Estimates for ideal, clean interfaces

When LiPb (11-20)/ZrH$_2$ (101) is calculated with ML-predicted r2SCAN+rVV10, the ideal work of separation is 1.2 J/m².